Values estimated by a neural network for known or invented materials (not simulated directly):

an ML model of a dielectric-dependent hybrid + spin-orbit coupling gives the Ba0.5Sr0.5Ti0.5Ge0.5O3–SrHfO3 heterointerface, (001) orientation, at the in-plane lattice constant of KTaO3 (remark: this method failed a lab check) an electron barrier from the first layer into the second of 1.4 eV. ML-HSE gives a-Ge0.18Si0.09As0.17Se0.56 (remark: a learned potential made the glass) a predicted gap without tail states of 2.2 eV. ML-r²SCAN predicts that Au4Cu3In2Pt in C2/m, No. 12 has a predicted band gap of 0.0 eV. ML-r2SCAN with HSE06 band edges gives Eu at the Cd position (Eu(Cd)) in CdGeNP in I2_12_12_1, No. 24 (in the growth environment that most promotes this defect) (remark: further charges may be stable) a formation energy with Fermi level in mid gap of 1.2 eV.